Meanwhile, the ML-estimated band gap of Rb15Ce2Si3P9As2 is 0.78 eV.